Estimated by a model fitted to DFT

cubic Co(111) on a cubic LaMg3(110) substrate | surrogate r²SCAN+rVV10 | work of separation (WoS) 3 J/m²
hexagonal PdTe(0001) on a cubic YH2(111) substrate | surrogate r²SCAN+rVV10 | work of separation (WoS) 2.01 J/m²
InSe(0001) [P-6m2] on a tetragonal AuBr(001) substrate | surrogate r²SCAN+rVV10 | work of separation (WoS) 0.18 J/m²
P-4m2 HgCdTe2(100) [zincblende (110)] on P3121 BeF2(10-10) | surrogate r²SCAN+rVV10 | work of separation (WoS) 0.43 J/m²
Fm-3m Cu(110) on I-43d Y2C3(110) | surrogate r²SCAN+rVV10 | work of separation (WoS) 2.5 J/m²
I4/mmm TiAl3(101) on P63/m Nb3Se4(10-10) | surrogate r²SCAN+rVV10 | work of separation (WoS) 1.86 J/m²
orthorhombic ZrSi2(010) on a cubic InAs(110) substrate | surrogate r²SCAN+rVV10 (remark: this method failed a lab check: work of separation) | work of separation (WoS) 1.81 J/m²
wurtzite-type BeO(11−20)–Rh(111) interface | surrogate r²SCAN+rVV10 (remark: this method failed a lab check: a work of adhesion's change between two substrates) | interfacial cleavage energy 1.05 J/m²
Fd-3m ZrW2(100) on Fm-3m K2O(111) | surrogate r²SCAN+rVV10 (remark: this method failed a lab check: work of separation) | work of separation (WoS) 1.49 J/m²
C2/c BiO2(111) on R-3m RbTmO2(10-14) | surrogate r²SCAN+rVV10 | work of separation (WoS) 1.34 J/m²
cubic LuRh2(100) on a rhombohedral PdCoO2(0001) substrate | surrogate r²SCAN+rVV10 | work of separation (WoS) 4.28 J/m²
tetragonal Ba2Nb5O9(001) on a cubic Ir(100) substrate | surrogate r²SCAN+rVV10 | work of separation (WoS) 2.67 J/m²
monoclinic Sr2Ru3O10(100) on a rhombohedral InGaZnO4(11-20) substrate | surrogate r²SCAN+rVV10 (remark: this method failed a lab check: work of separation) | work of separation (WoS) 0.81 J/m²
Fm-3m Au(110) on P6/mmm ZrB2(10-11) | surrogate r²SCAN+rVV10 | work of separation (WoS) 2.89 J/m²
cubic LaRh2(100) on a trigonal Ta2C(0001) substrate | surrogate r²SCAN+rVV10 | work of separation (WoS) 4.33 J/m²
Fm-3m Ag(111) on R-3m Bi3Se4(0001) | surrogate r²SCAN+rVV10 | work of separation (WoS) 0.7 J/m²
tetragonal LaCuOSe(100) on an orthorhombic LaAsTe(001) substrate | surrogate r²SCAN+rVV10 | work of separation (WoS) 1.03 J/m²
R-3m NiBr2(0001) on Fm-3m Ar(111) | surrogate r²SCAN+rVV10 | work of separation (WoS) 0.17 J/m²
cubic HoAs(100) on a cubic CuAu3(111) substrate | surrogate r²SCAN+rVV10 | work of separation (WoS) 1.68 J/m²
B-ended aluminium diboride-type ScB2(0001)–TiAl(101) interface | surrogate r²SCAN+rVV10 (remark: this method has passed no lab check, and failed one on pairs that react) | interfacial cleavage energy 5.6 J/m²
rhombohedral PdCoO2(0001) on a tetragonal In(110) substrate | surrogate r²SCAN+rVV10 | work of separation (WoS) 3.59 J/m²
cubic TiRu(100) on a tetragonal ZrH2(112) substrate | surrogate r²SCAN+rVV10 | work of separation (WoS) 3.32 J/m²
trigonal CaZn2As2(10-11) on a trigonal CaMg2Sb2(0001) substrate | surrogate r²SCAN+rVV10 | work of separation (WoS) 0.8 J/m²
cubic RuAl(110) on a tetragonal W5Si3(110) substrate | surrogate r²SCAN+rVV10 | work of separation (WoS) 4.73 J/m²
trigonal HfSe2(0001) on a trigonal Ba5Nb4O15(0001) substrate | surrogate r²SCAN+rVV10 | work of separation (WoS) 0.36 J/m²
cubic HfRu(111) on a hexagonal ScB2(10-11) substrate | surrogate r²SCAN+rVV10 | work of separation (WoS) 3.73 J/m²
B-ended aluminium diboride-type NbB2(0001)–Mg(0001) interface | surrogate r²SCAN+rVV10 (remark: this method has passed no lab check, and failed one on pairs that react) | interfacial cleavage energy 3.06 J/m²
monoclinic MoTe2(001) on a tetragonal Mo3B2(100) substrate | surrogate r²SCAN+rVV10 | work of separation (WoS) 1.92 J/m²
P213 CoSi(110) on Fm-3m KF(100) | surrogate r²SCAN+rVV10 (remark: this method failed a lab check: work of separation) | work of separation (WoS) 0.46 J/m²
cubic Si(110) on an orthorhombic Bi2SiO5(100) substrate | surrogate r²SCAN+rVV10 | work of separation (WoS) 2.17 J/m²
cubic Th(110) on a tetragonal Nb3Si(100) substrate | surrogate r²SCAN+rVV10 | work of separation (WoS) 3.17 J/m²
Pnnm CaBr2(010) on R-3m AgInO2(01-12) | surrogate r²SCAN+rVV10 | work of separation (WoS) 0.87 J/m²